Machine-learning estimates for real and hypothetical materials (not calculations):

| compound | symmetry | case | theory | remark | result |
|---|---|---|---|---|---|
| Cmc21 WP2(010) on I-42d CuBTe2(110) | - | - | ML-r²SCAN+rVV10 with HSE06 band edges | this method failed a lab check | electron Schottky barrier 1.2 eV |
| rhombohedral Lu6TeO12 | R-3 | Lu–Te antisite pair, charge: 0 | ML-r2SCAN | - | energy cost of swapping two nearby atoms 3.1 eV |
| orthorhombic Ac3Bi2Te | Immm | - | ML-r²SCAN+rVV10 | - | ΔEf -1.5 eV per atom |
| As in Ti at 800 K | - | - | ML-r2SCAN | - | ΔG_seg at grain boundaries -0.5 eV |
| orthorhombic InGaN2(100) [wurtzite (11-20)]/rhombohedral CdCN2(01-12) stack | - | - | ML-r²SCAN+rVV10 | this method failed a lab check | work of separation 1.1 J/m² |
| Te0.44Se0.44Ga0.09As0.03 glass | - | - | ML-r²SCAN+D3 | a learned potential made the glass | formation energy per atom -0.1 eV per atom |
| non-crystalline Fe0.77Cu0.16P0.07 | - | - | ML-r2SCAN | a learned potential made the glass | dens. 7.6 g/cm^3 |
| orthorhombic germanium dioxide | Pbcn | migration of the O vacancy, path: the easiest | ML-r²SCAN on a learned potential's paths | - | E_mig 1.5 eV |
| bilayer NiCl3 | - | - | ML-r²SCAN+rVV10 | this method failed a lab check | work of separation 0.23 J/m² |
| Sr3Sn2Se5 | C2 | - | ML-r2SCAN | - | isotopically pure average lattice thermal conductivity at 300 K (r2SCAN, BTE) 1.0 W/(m K) |
| Ba8ScRh7F40 | P-1 | - | ML-HSE06 | - | high-frequency relative permittivity 2.7 |
| cubic BeTe(110)/cubic TiRu(110) stack | - | - | ML-r²SCAN+rVV10 | this method failed a lab check | work of separation 2.3 J/m² |
| orthorhombic SrCF | Cmce | substitutional Br on the F site, at the defect's most favorable μ limit | ML-r²SCAN with HSE06 band edges | further charges may be stable | formation energy for EF in the middle of the band gap 1.9 eV |
| orthorhombic Cr4AlB5 | Amm2 | - | ML-r2SCAN | - | ΔEf -0.4 eV per atom |
| Hf2Cu on GaP(110) | - | - | ML-r2SCAN | - | γ_int -0.4 J/m² |
| trigonal La3SbSe2 | P-3m1 | - | ML-PBEsol | - | electron-phonon resistivity at 300 K 26 μΩ cm |
| film of TlPt on a-ZrO2 | - | - | ML-r2SCAN | a learned potential made the glass; this method failed a lab check | EWF 4.2 eV |
| I-42d CuAlSe2(110) on Fd-3m ZnGa2O4(110) | - | - | ML-r²SCAN+rVV10 with HSE06 band edges | - | valence band offset (CuAlSe2 relative to ZnGa2O4) 2.9 eV |
| Zn0.6875Cd0.3125S0.8125Se0.1875/Zn0.625Hg0.375S, (001) orientation, at the in-plane lattice constant of GaAs | - | - | ML-HSE06+SOC | this method failed a lab check | valence band offset (Zn0.6875Cd0.3125S0.8125Se0.1875 relative to Hg0.375Zn0.625S) -0.1 eV |
| C8H8ClN3S | P-1 | - | ML-HSE06 | - | predicted band-gap energy 3.7 eV |
| Cu2In2Te3S | C2 | interstitial Ni | an ML model of the study of a defect (r²SCAN+rVV10, against HSE06's band edges) | further charges may be stable | ΔEf of the defect at midgap under optimal growth conditions for its formation 1.6 eV |
| YC2 on ZnS(001) | - | - | ML-r2SCAN | - | γ_int -1.0 J/m² |
| Te0.84Se0.13Ge0.03 glass | - | - | ML-r²SCAN+rVV10 | a learned potential made the glass | formation energy per atom 0.1 eV per atom |
| tetragonal yttrium disilicide (100) surface | I41/amd | - | ML-r2SCAN | - | workfunction 4.0 eV |
| Pt3Bi2Sb | Cmcm | - | ML-r2SCAN | - | G 32 GPa |
| monoclinic KNbSiO5 | P21/c | - | ML-r2SCAN | - | G 49 GPa |
| amorphous La0.8P0.2O1.7 on GaN | - | - | ML-r²SCAN with hybrid band edges | a learned potential made the glass; this method failed a lab check | conduction band offset (La0.8P0.2O1.7 relative to GaN) 2.4 eV |
| hexagonal Sc6B3C5 (10-10) surface | P63/mmc | - | ML-LDA | - | γ_surf 2.1 J/m² |
| Ga0.4375In0.5625As/ZnTe0.25Se0.75, (001) orientation, at the in-plane lattice constant of In0.375Al0.625As | - | - | ML-HSE06+SOC | this method failed a lab check | valence band offset (In0.5625Ga0.4375As relative to ZnSe0.75Te0.25) 0.6 eV |
| B-terminated TaB2(0001) covered by Pd(111) | - | - | ML-r²SCAN+rVV10 | this method failed a lab check | work of separation 3.9 J/m² |
| orthorhombic Mg2SnSe4 | Cmmm | - | ML-r²SCAN+rVV10 | - | isotopically pure average lattice thermal conductivity at 300 K (r2SCAN, BTE) 3 W/(m K) |
| a-ZrO2/InP heterojunction | - | - | ML-r²SCAN with hybrid band edges | a learned potential made the glass; this method failed a lab check | conduction band offset (ZrO2 relative to InP) 2.1 eV |